A fitted model's guesses for possibly hypothetical materials (not simulated directly)

## film of CuS(0001) on LuVO₄(110)
ML-r2SCAN+rVV10 with HSE06 band edges results
remark: this method failed a lab check
n-type Schottky barrier height: 0.34 eV

## Cs1 Se2 Tb1 (space group No. 166)
ML-r2SCAN and r2SCAN+rVV10 results
high-frequency dielectric constant: 5.12

## SrYCo2Sn4 (space group Cmcm)
ML-DFT (r2SCAN) results
resistivity ρ at 300 K: 50 uOhm cm

## Ge3 Lu2 Mg4 Na6 Se16 (space group No. 19)
ML-r2SCAN and r2SCAN+rVV10 results
low-frequency dielectric constant: 10.7

## GeO₂/Al₂O₃-doped SiO₂ glass (11.8 mol% GeO₂ and 7.5 mol% Al₂O₃)
ML-r2SCAN+rVV10 results
remark: a learned potential made the glass
Young modulus: 67 GPa

## NaLiSrZnAs2 (space group P3m1)
ML-hybrid DFT (HSE06) results
estimated band gap: 1.11 eV

## As1 Ga1 S4(110) surface (space group No. 20), from the bulk band edges
ML-DFT (r2SCAN) results
ionization potential: 6.40 eV

## Mn1 Ni1 Si2 Y1(001) surface (space group No. 129)
ML-DFT (r2SCAN) results
surface energy per unit area: 1.90 J m⁻²

## In4 Sr9 (space group No. 87)
ML-DFT (r2SCAN) results
formation energy: -0.36 eV per atom

## O6 Pb2 Pd1(101) surface (space group No. 58)
ML-RPBE results
ΔE_N (RPBE): 1.84 eV

## Si₀.₇₃B₀.₂₇O₁.₃₃N₀.₃₅ glass
ML-r2SCAN+rVV10 results
remark: a learned potential made the glass
dens.: 2.25 g/cm^3

## Cu1 La1 O8 W2(001) surface (space group No. 2), from the bulk band edges
ML-DFT (r2SCAN) results
ionization potential: 5.87 eV

## As1 Mn1 O6 Zn1 (space group No. 163)
ML-r2SCAN+U results
remark: without LO-TO splitting
highest-frequency Γ mode without LO–TO splitting: 708 1/cm

## Li2CaO2 (space group Pnma)
ML-DFT (r2SCAN) results
estimated band gap: 5.01 eV

## LiTb4Zn9Ga8Sn (space group R3m)
ML-r2SCAN, quasi-harmonic to first order results
average linear CTE at room temperature (r2SCAN): 16.5 ppm/°C

## ZnP₄O₁₁ (zinc ultraphosphate) (space group No. 186)
ML-DFT (r2SCAN) results
hole effective mass mh*: 5.3 m₀

## Bi2 In2 La1 O9 Y1 (space group No. 8)
ML-DD-RSH-CAM with spin-orbit coupling results
estimated band gap: 4.46 eV

## amorphous SiO2/HfO2 with an oxide layer of 75% Ra and 25% Dy
ML-DFT (r2SCAN) results
remark: a learned potential made the glass; this method failed a lab check; the HfO2 is largely crystalline
Vth change: -0.944 V

## 1L-MoSi₂N₄ in contact with ZrSiS
ML-r2SCAN+rVV10 with HSE06 band edges results
remark: this method failed a lab check
n-type Schottky barrier height: 1.26 eV

## Ru6 Si21 Ta2(110) surface (space group No. 225)
ML-DFT (r2SCAN) results
Cl adsorption energy (r2SCAN): -1.63 eV

## SnSeS (space group P3m1), N on S's site
ML-r2SCAN+rVV10 with HSE06 band edges results
remark: further charges may be stable
trap level Et − Ev (0/−): 0.92 eV

## In₂O₃-TiO₂-SiO₂ glass (27.9 mol% TiO₂ and 25 mol% SiO₂, balance In₂O₃)
ML-r2SCAN+rVV10 results
remark: a learned potential made the glass
dens.: 5.62 g/cm^3

## Cd1 Cu1 (space group No. 221)
ML-DFT (r2SCAN) results
estimated band gap: 0.00 eV

## In₂O₃/MgO-doped ZnO glass (13.6 mol% In₂O₃ and 6.8 mol% MgO)
ML-r2SCAN+rVV10 results
remark: a learned potential made the glass
Young modulus: 97 GPa

## Rb1 S2 Tm1 (space group No. 166), aluminum at the sulfur position (Al_S), in the growth environment that most promotes this defect
ML-r2SCAN+rVV10 with HSE06 band edges results
remark: further charges may be stable
defect formation energy E^f for a mid-gap Fermi level: 2.96 eV

## Bi2 Mg1 O4 (space group No. 91)
ML-hybrid DFT (HSE06) results
high-frequency dielectric constant: 4.70

## NaYMgTeSe2 (space group R3m), Te migration by the interstitial mechanism, charge: 2, path: the easiest
ML-HSE06 on a learned potential's paths results
activation energy for migration: 0.35 eV

## Au2 Ga1 Sn1 Y1(001) surface (space group No. 129)
ML-DFT (r2SCAN) results
electron work function: 4.50 eV

## Co1 F6 Y1 (space group No. 2)
ML-r2SCAN+U+rVV10 results
remark: without LO-TO splitting
highest-frequency Γ mode without LO–TO splitting: 608 1/cm

## Ag5(PO4)Te (space group P4/nmm), (100) surface, from the bulk band edges
ML-DFT (r2SCAN) results
ionization potential: 5.10 eV

## Ba2 Bi2 O5 (space group No. 55), native oxygen interstitial (Oᵢ)
ML-r2SCAN with HSE06 band edges results
remark: further charges may be stable
trap level Et − Ev (+/0): 0.34 eV

## Ni(001)/lithiophosphate-structured Li₃PO₄(010) interface
ML-r2SCAN+rVV10 with HSE06 band edges results
n-type Schottky barrier height: 4.11 eV